Calculated results with some random noise added

Within approximate HSE06, the 1NN complex of Sn substituting for Hf with a single F interstitial in m-HfO2 (remark: Sn_Hf–F_i(+1) can rearrange into a lower defect; Sn_Hf–F_i(+1) is lower with its parts further apart; Sn_Hf–F_i can rearrange into a lower defect) is found to have a thermodynamic +1/0 level above the valence band of 0.49 eV.

Within approximate HSE06, substitutional B on the C site directly beside B on the Si sublattice in 4H-SiC is found to have a 0/-1 level, VBM-referenced of 1.74 eV.

Within approximate HSE06, Y on the Hf sublattice paired with La at a site normally held by Zr at nearest-neighbour distance in HfZrO4 [Pc] (an ordered alloy) is found to have a transition level above valence band (0/-2) of 1.39 eV.

Cl on O's site next to Nb on Zr's site in monoclinic ZrO2 was studied in approximate HSE06, where its position of the +2/+1 level above the VBM equals 3.36 eV.

A complex of a C atom occupying an O site and Zr at an Al site in alpha-Al2O3 [R-3c] was studied in approximate HSE06, where its +2/+1 charge-state transition energy above the VBM equals 1.92 eV.

Within approximate HSE06, a single B vacancy with N on the B sublattice as its nearest neighbour in h-BN [P63/mmc] is found to have a thermodynamic charge transition level (-1/-2) from the valence band of 3.67 eV.

Within approximate HSE06, a nearest-neighbor pair of tin substituting for silicon and a N_O substitution in quartz (SiO2) [P3221] (remark: the host may rearrange around N_O–Sn_Si(+3); N_O–Sn_Si(+3) may not be converged; the host may rearrange around N_O–Sn_Si(+2)) is found to have a +3/+2 level, VBM-referenced of 0.08 eV.

A complex of a sodium atom occupying a cadmium site and a vacancy on the cadmium site in zinc-blende CdTe was studied in approximate HSE06, where its transition level for -1/-3 relative to the VBM equals 1.11 eV.

A complex of F replacing an O atom and a H interstitial in MgO [Fm-3m] was studied in approximate HSE06, where its +2/0 ionization level above the VBM equals 4.23 eV.

Within approximate HSE06, a single C atom replacing N paired with P on the N sublattice at nearest-neighbour distance in wurtzite GaN is found to have a position of the +1/0 level above the VBM of 0.9 eV.

A vacant silicon site in β-Si3N4 was studied in approximate HSE06 (remark: v_Si can rearrange into a lower defect), where its -2/-3 charge-state transition energy above the VBM equals 3.02 eV.

Aluminum at a germanium site in alpha-quartz GeO2 was studied in approximate HSE06, where its (+1/0) level measured from the valence band maximum equals 1.09 eV.